# Output of a DFT surrogate for possibly hypothetical materials (not simulated directly)

| Compound | Symmetry | System | Functional | Remark | Result |
|---|---|---|---|---|---|
| CdAlSbS | R3m | carbon replacing antimony, in the growth that favours it most | ML-r²SCAN+rVV10 with HSE06 band edges | further charges may be stable | formation energy (EF = Eg/2) 2.46 eV |
| AlMo gate electrode on HfO2 | - | - | ML-r2SCAN meta-GGA | a learned potential made the glass; this method failed a lab check | effective metal work function 3.59 eV |